Rough figures, taken from calculations and perturbed at random.

The approximate HSE06 number for the metastable transition level above valence band (+1/0) of Si(Y)–Si(Y) in bixbyite yttrium(III) oxide (remark: the host may rearrange around Si_Y–Si_Y(0)) is about 3.99 eV.
The short answer is that the approximate r2SCAN metastable transition level above valence band (+1/0) for Ge on Y's site next to a vacancy of Y in cubic Y2O3 (Ia-3) (remark: the host may rearrange around Ge_Y–v_Y(+1); the host may rearrange around Ge_Y–v_Y(0)) is about 1.08 eV.
Here the metastable transition level above valence band (+1/0) for Ge(Si)–Cuᵢ in α-quartz silicon dioxide (No. 154) is given by approximate r2SCAN as 4.73 eV.
Within the approximate r2SCAN approximation, the metastable transition level above valence band (-1/-2) for C(N)–Ge(Al) in AlN (aluminum nitride) takes the value 4.24 eV.
Within the approximate r2SCAN approximation, the metastable transition level above valence band (0/-1) for N(O)–Zn(Sn) in tetragonal rutile stannic oxide takes the value 0.6 eV.
